Predictions of a model fitted to DFT for materials that may not exist:

compound & space group & method & result \\
\hline
Sr$_{2}$AlSbO$_{5}$ & P4/nmm, No. 129 & ML-r2SCAN, averaged at 300 K, over all directions & mean hole effective mass m$_{h}$* 1.11 m_e \\
V$_{2}$(TaO$_{4}$)$_{3}$ & P$\bar{1}$, No. 2 & ML-r2SCAN+U & hole effective mass 10.8 m_e \\
CdIr$_{2}$Se$_{4}$ & P$\bar{3}$m1, No. 164 & ML-r²SCAN & hole effective mass 0.84 m_e \\
Tl$_{2}$Ag$_{2}$PaSe$_{4}$ & C2/m, No. 12 & ML-r2SCAN+rVV10 & hole effective mass 11.5 m_e \\
RaPb(PO$_{4}$)$_{2}$ & P$\bar{3}$, No. 147 & ML-r²SCAN & hole effective mass 3.2 m_e \\
LaNiO$_{4}$ & Pmc2$_{1}$, No. 26 & ML-r2SCAN+rVV10 & hole effective mass 3.3 m_e \\
AuCs3Te2 & #167 & ML-r2SCAN+rVV10 & hole effective mass 2.96 m_e \\
AlPSe$_{3}$S & P1, No. 1 & ML-r2SCAN+rVV10 & hole effective mass 0.95 m_e \\
PbIn$_{2}$S$_{4}$ & P2$_{1}$, No. 4 & ML-r²SCAN & hole effective mass 1.28 m_e \\
S$_{12}$H$_{20}$N$_{10}$O$_{6}$Zn & P$\bar{1}$, No. 2 & ML-r2SCAN+rVV10 & hole effective mass 7.8 m_e \\
SrNb$_{3}$GaPtO$_{12}$ & C2/m, No. 12 & ML-r²SCAN & hole effective mass 3.2 m_e \\
GdScBi2O6 & P2221 & ML-r2SCAN+rVV10 & hole effective mass 2.66 m_e \\
GaSnAsO$_{6}$ & P$\bar{3}$1c, No. 163 & ML-r²SCAN & hole effective mass 4.4 m_e \\
CaLa2O4 & Cmcm & ML-r²SCAN & hole effective mass 2.95 m_e \\
Rb$_{2}$TcH$_{9}$ & P$\bar{6}$2m, No. 189 & ML-r²SCAN & hole effective mass 13.0 m_e \\
Bi3ZrNbO9 & P21 & ML-r²SCAN & hole effective mass 3.9 m_e \\
Rb3Y2BiS6 & C2/m & ML-r2SCAN+rVV10 & hole effective mass 1.77 m_e \\
Er$_{5}$C$_{2}$Br$_{9}$ & P2$_{1}$/c, No. 14 & ML-r2SCAN+rVV10 & hole effective mass 11.6 m_e \\
GaPSe$_{3}$ & C2/m, No. 12 & ML-r2SCAN+rVV10 & hole effective mass 0.86 m_e \\
CaY$_{2}$O$_{4}$ & Fd$\bar{3}$m, No. 227 & ML-r²SCAN & hole effective mass 2.46 m_e \\
P$_{2}$C$_{2}$N$_{3}$O$_{3}$ & P2/c, No. 13 & ML-HSE06 with spin-orbit coupling where it matters, averaged at 300 K & average hole effective mass (HSE06) 3.7 m_e \\
Ag$_{2}$Sn$_{3}$Rh$_{2}$F$_{20}$ & Imm2, No. 44 & ML-r²SCAN & hole effective mass 18.2 m_e \\
Ag(NO$_{3}$)$_{2}$ & P2$_{1}$/c, No. 14 & ML-r2SCAN+rVV10 & hole effective mass 2.78 m_e \\
Rb$_{6}$Be$_{2}$Al$_{3}$F$_{19}$ & P2$_{1}$3, No. 198 & ML-r²SCAN & hole effective mass 48 m_e \\